Predictions of a model fitted to DFT for possibly hypothetical materials.

amorphous 69.4SiO₂·26.9CaO·3.6Al₂O₃ by ML-r2SCAN+rVV10 (remark: a learned potential made the glass) -> Young's modulus 69 GPa
monoclinic Y₆Te₆Pd₃W₂ (C2/m) by ML-DFT-HSE06 -> estimated Eg 0.00 eV
monoclinic Ca₂Nb₂O₇ (C2/m) by ML-DFT-r2SCAN -> estimated Eg 4.69 eV
P4mm PbTiO₃ (100)/I4/mmm RbAgO (110) junction by ML-r2SCAN+rVV10 with HSE06 band edges -> band offset VBM(PbTiO₃) − VBM(RbAgO) 0.61 eV
tetragonal ordered Mg₀.₈Cd₀.₂Se (I-4m2), Cd-on-Se antisite defect (CdSe) by ML-r2SCAN with HSE06 band edges (remark: further charges may be stable) -> (1+/0) defect level above the top of the valence band 1.99 eV
monoclinic Mg(IO₃)₂ (P2₁) by ML-r2SCAN+U -> estimated Eg 4.09 eV
monoclinic C₄H₁₆Cl₄CuN₆ (C2/c) by ML-r2SCAN+rVV10 -> hole eff. mass 9.3 m_0
orthorhombic CdSr₄O₅ (Cmc2₁) by ML-DFT-r2SCAN -> shear modulus of elasticity 42.0 GPa
C2/m HgCdO₂ (100)/I-42d CdGeAs₂ (100) junction by ML-r2SCAN+rVV10 with HSE06 band edges -> band offset VBM(HgCdO₂) − VBM(CdGeAs₂) -1.50 eV
amorphous Ni37Zr32P31 oxynitride with 35% N by ML-r2SCAN+rVV10 (remark: a learned potential made the glass) -> Young's modulus 115 GPa
Sr2ZrTiO6 (R3) by ML-DFT-r2SCAN -> enthalpy of formation -3.49 eV/atom
tetragonal Sb₂O(SO₄)₂ (P4₁2₁2) by ML-DFT-r2SCAN (remark: without LO-TO splitting) -> maximum zone-center phonon frequency (no LO-TO splitting) 1207 cm⁻¹
hexagonal BaRh₂Pd₃(10-11) surface (P6/mmm) by ML-DFT-r2SCAN -> E_vac − EF 3.68 eV
hexagonal KBiTeS (P6₃) by ML-r2SCAN and r2SCAN+rVV10 -> ε∞ 9.1
orthorhombic Ho₃OsO₇ (C222₁), migration of the Os vacancy, ion charge: 2, path: the easiest by ML-HSE06 on a learned potential's paths -> migration barrier 2.72 eV
rhombohedral Mg₃Mn₉Ga₂Ge₅Se₈ (R-3m) by ML-DFT-r2SCAN -> K0 54 GPa
monoclinic NiSrGeZrO₆ (P2₁) by ML-DFT-r2SCAN -> electron effective mass 6.9 m_0
tetragonal Ti₂RuIn₂ (I4/mmm), paired In-on-Ru and Ru-on-In antisites, charge: 0 by ML-DFT-r2SCAN -> formation energy of a pair of neighbouring anti-site defects 2.11 eV
trigonal Si₆Te(11-22) surface (P-31c) by ML-DFT-r2SCAN -> surface energy σ 0.88 J/m²
cubic CuV₄Te₈ (F-43m) by ML-PBEsol with spin–orbit coupling -> bulk resistivity at room temperature 133 micro-ohm cm
bilayer of WS₂ by ML-r2SCAN+rVV10 (remark: this method failed a lab check) -> work of separation W_sep 0.344 J/m²
crystalline Hf3YC4 on amorphous ZrO2 with 2 O/nm² between them by ML-DFT-r2SCAN (remark: a learned potential made the glass; this method failed a lab check) -> Φm,eff 3.44 eV
NaSnNH4F14 (Pnma) by ML-GW (G0W0 from r2SCAN) -> estimated Eg 10.27 eV
rhombohedral TaO₂F (R3m) by ML-DFT-r2SCAN -> r2SCAN-calculated ε_inf 3.59
rhombohedral ordered Sr₀.₅Ca₀.₅Se (R-3m) by ML-DFT-r2SCAN -> shear modulus of elasticity 32.4 GPa
tetragonal LaI₂Cl(110) surface (I4/m) by ML-DFT-r2SCAN -> valence band maximum below the vacuum level 6.81 eV
orthorhombic KZn₂H₅ (Pnma) by ML-DFT-r2SCAN -> enthalpy of formation -0.12 eV/atom
orthorhombic Ag₂ZrSi (Cmcm) by ML-DFT-r2SCAN -> enthalpy of formation -0.25 eV/atom
orthorhombic KPt₃Br₆F₇ (Ccce) by ML-DFT-r2SCAN -> electron effective mass 1.28 m_0
MnSnS4 (P2) by ML-r2SCAN+rVV10 -> estimated Eg 0.58 eV
rhombohedral Rb₂Sr(SeO₄)₂ (R-3m), neutral missing O atom (VO), O-rich chemical potentials by ML-DFT-r2SCAN -> E_form 1.38 eV
monoclinic Pb₂SnO₆ (C2/m) by ML-DFT-r2SCAN -> K0 109 GPa